Source of all values: a machine-learned model estimating the named method's output, not calculations or measurements. Some random noise has been added.

Applied to In on Si's site next to Ru on Si's site in zinc-blende SiGe (F-43m, an ordered alloy), ML-estimated HSE06 hybrid DFT gives the binding energy of the complex (neutral defects, > 0 is attractive) as 0.4 eV.
According to ML-estimated HSE06 hybrid DFT, the binding energy for neutral pair from neutral constituents (energy cost of separating the pair) for the Br-C pair (Br(Si)–C(i)) in silicon (Si) equals 2.0 eV.
[ML-estimated HSE06 hybrid DFT] The complex binding energy (neutral pair from neutral constituents, isolated defects minus complex) for Au on Ge's site next to Pd on Ge's site in zinc-blende SiGe (F-43m, an ordered alloy) is 0.71 eV.
ML-estimated HSE06 hybrid DFT puts the binding energy of the complex for neutral defects (> 0 is attractive) for F on Si's site next to Pt on Si's site in diamond cubic Si (Fd-3m) at 1.9 eV.
With exchange and correlation described by ML-estimated HSE06 hybrid DFT, the binding energy Eb (positive = bound) for neutral defects for the complex formed by the S interstitial and substitutional B (Sᵢ–B(Si)) in diamond cubic Si is 0.8 eV.
The value we adopt for the ML-estimated HSE06 hybrid DFT neutral-interstitial binding energy of the GaV cluster in diamond-cubic germanium after capturing one Nb atom in an interstitial position is 2.70 eV.
Note that the ML-estimated HSE06 hybrid DFT pair binding energy for neutral defects (energy released on pairing) for the Mn–F complex (Mn_Si–F_Si) in Si-I is 2.33 eV.
In this work, the pair binding energy (positive if bound) for neutral defects for the tantalum–magnesium complex (Ta_i–Mg_Ge) in zinc-blende SiGe (F-43m, No. 216, ordered alloy) at the ML-estimated HSE06 hybrid DFT level is 2.1 eV.
Our ML-estimated HSE06 hybrid DFT estimate of the binding energy of the complex for neutral pair from neutral constituents (energy cost of separating the pair) for an Al–Pt defect pair (Al(i)–Pt(Ge)) in zinc-blende Si0.5Ge0.5 (an ordered alloy) is 1.9 eV.
Note that the ML-estimated HSE06 hybrid DFT pairing energy (positive = bound) for neutral defects for the chromium-selenium pair (Cr_{i}–Se_{Ge}) in zinc-blende Si0.5Ge0.5 (F-43m, #216, compositionally ordered alloy) is 1.0 eV.
